Calculated results with some random noise added

Calculations on the Y-Y pair (Y(Hf)–Y(Hf)) in HfO2 [Pca21] with approximate hybrid DFT (HSE06) yield a (2-/0) thermodynamic transition level above the valence band edge of 0.99 eV.